{"formula": "LaPd3S4", "sg": "Pm-3n", "case": "neutral S vacancy", "xc": "ML-r²SCAN", "vacancy-induced Δμ_tot [μ_B]": -0.001}
{"formula": "Li4Zn3Bi2Pt3", "sg": "R32", "case": "neutral bismuth vacancy defect", "xc": "ML-r²SCAN", "vacancy-induced Δμ_tot [μ_B]": -0.001}
{"formula": "BaSr2O3", "sg": "Pmmn", "case": "neutral O vacancy", "xc": "ML-r²SCAN", "vacancy-induced Δμ_tot [μ_B]": 0.008}
{"formula": "BaGe4O9 (barium tetragermanate)", "sg": "Pmmn", "case": "neutral oxygen vacancy defect", "xc": "ML-r²SCAN", "vacancy-induced Δμ_tot [μ_B]": 0.000}
{"formula": "TcZrAl2", "sg": "Fm-3m", "case": "neutral aluminum vacancy defect", "xc": "ML-r²SCAN", "vacancy-induced Δμ_tot [μ_B]": 0.002}
{"formula": "Li7BiSe2", "sg": "Ibam", "case": "neutral selenium vacancy defect", "xc": "ML-r2SCANh", "vacancy-induced Δμ_tot [μ_B]": -0.003}
{"formula": "Zr3Ti3Zn2Br6O6", "sg": "P-62m", "case": "neutral oxygen vacancy defect", "xc": "ML-r²SCAN", "vacancy-induced Δμ_tot [μ_B]": 0.010}
{"formula": "C3H5N5", "sg": "P21/c", "case": "neutral nitrogen vacancy defect", "xc": "ML-r²SCAN", "vacancy-induced Δμ_tot [μ_B]": 1.034}
{"formula": "ZnNiW2O8", "sg": "P2/c", "case": "neutral oxygen vacancy defect", "xc": "ML-r2SCAN+U", "vacancy-induced Δμ_tot [μ_B]": 0.003}
{"formula": "ScFe(AsO4)2", "sg": "C2/m", "case": "neutral oxygen vacancy defect", "xc": "ML-HSE", "vacancy-induced Δμ_tot [μ_B]": 0.004}
{"formula": "NaCuBi", "sg": "P4/nmm", "case": "neutral bismuth vacancy defect", "xc": "ML-r2SCAN+rVV10", "vacancy-induced Δμ_tot [μ_B]": 0.000}
{"formula": "Ti33GeAu14", "sg": "F222", "case": "neutral titanium vacancy defect", "xc": "ML-r²SCAN", "vacancy-induced Δμ_tot [μ_B]": 0.268}
{"formula": "RbB4CN3", "sg": "C2/m", "case": "neutral N vacancy", "xc": "ML-r²SCAN", "vacancy-induced Δμ_tot [μ_B]": 1.023}
{"formula": "LuAsSe", "sg": "P213", "case": "neutral selenium vacancy defect", "xc": "ML-r2SCAN+rVV10", "vacancy-induced Δμ_tot [μ_B]": 0.000}
{"formula": "Nb3La2", "sg": "P4/mbm", "case": "neutral niobium vacancy defect", "xc": "ML-r²SCAN", "vacancy-induced Δμ_tot [μ_B]": 0.006}
{"formula": "BaZr4N6", "sg": "Cmmm", "case": "neutral nitrogen vacancy defect", "xc": "ML-r²SCAN", "vacancy-induced Δμ_tot [μ_B]": -0.002}
{"formula": "NiRuIn6", "sg": "Pn-3", "case": "neutral Ni vacancy", "xc": "ML-r²SCAN", "vacancy-induced Δμ_tot [μ_B]": 0.002}
{"formula": "Ta3Al2N", "sg": "P4132", "case": "neutral nitrogen vacancy defect", "xc": "ML-r²SCAN", "vacancy-induced Δμ_tot [μ_B]": -0.001}
{"formula": "KSr2BiSe", "sg": "Pnma", "case": "neutral Se vacancy", "xc": "ML-r²SCAN", "vacancy-induced Δμ_tot [μ_B]": 0.004}
{"formula": "Na3Li3BeS4", "sg": "P63mc", "case": "neutral S vacancy", "xc": "ML-r²SCAN", "vacancy-induced Δμ_tot [μ_B]": -0.004}
{"formula": "Ga2As2H7", "sg": "P21/c", "case": "neutral gallium vacancy defect", "xc": "ML-r²SCAN", "vacancy-induced Δμ_tot [μ_B]": 0.901}
{"formula": "NiMoO4 (nickel(II) molybdate)", "sg": "C2/c", "case": "neutral oxygen vacancy defect", "xc": "ML-r²SCAN", "vacancy-induced Δμ_tot [μ_B]": 0.020}
{"formula": "Li6Au2Sn", "sg": "R-3m", "case": "neutral gold vacancy defect", "xc": "ML-r²SCAN", "vacancy-induced Δμ_tot [μ_B]": -0.003}
{"formula": "RbLiBe3O4", "sg": "P-1", "case": "neutral oxygen vacancy defect", "xc": "ML-r²SCAN", "vacancy-induced Δμ_tot [μ_B]": 0.000}